Learned estimates of DFT results for known or invented materials

When the (130) surface of SrRu2B2 (Fddd) is calculated with ML-r2SCAN, the work function is 3.6 eV.